Machine-learning estimates, not calculations

Calculations on Pm-3m LaZn(100) on R-3m KNdTe2(10-11) with ML-r2SCAN+rVV10 (remark: this method failed a lab check: work of separation) yield a work of separation of 0.81 J/m².
With ML-r2SCAN+rVV10, we obtain for P4/nmm HfSiS(001) on Pm-3m PrCd(110) a work of separation of 1.21 J/m².
With ML-r2SCAN+rVV10, we obtain for NdGa₂(101̄2) deposited on ZrAl₃(001) a work of separation of 2.25 J/m².
Calculations on TaN(101̄1) [P6̄m2] deposited on CaSnF₆(112̄0) with ML-r2SCAN+rVV10 (remark: this method failed a lab check: work of separation) yield a work of separation of 3.06 J/m².
With ML-r2SCAN+rVV10, we obtain for P213 CoSi(100) on R-3m PtCoO2(11-20) a work of separation of 2.73 J/m².
Calculations on ThTe(110) deposited on AgAlTe₂(110) with ML-r2SCAN+rVV10 (remark: this method failed a lab check: work of separation) yield a work of separation of 0.91 J/m².
Calculations on Ta₂AlC(0001) deposited on Pd₂Si(0001) with ML-r2SCAN+rVV10 yield a work of separation of 4.32 J/m².
Calculations on Pt₂Te₃(0001) deposited on LaSF(001) with ML-r2SCAN+rVV10 (remark: this method failed a lab check: work of separation) yield a work of separation of 0.33 J/m².
With ML-r2SCAN+rVV10, we obtain for RbLuS₂(0001) deposited on ScF₃(110) a work of separation of 0.31 J/m².
Calculations on I4/mcm Mo2B(001) on Pm-3m SrTl(110) with ML-r2SCAN+rVV10 yield a work of separation of 2.29 J/m².
Calculations on Os(0001) deposited on PdGe(111) with ML-r2SCAN+rVV10 yield a work of separation of 3.55 J/m².
Calculations on WC(101̄0) deposited on AgAlSe₂(110) with ML-r2SCAN+rVV10 (remark: this method failed a lab check: work of separation) yield a work of separation of 1.17 J/m².